Neural-network predictions for known or invented materials (not calculations)

We ran ML-r2SCAN meta-GGA on the MoN₂Ta₃(1 0 2) surface (space group P4mm) and found that its γ_surf is 2.66 J/m².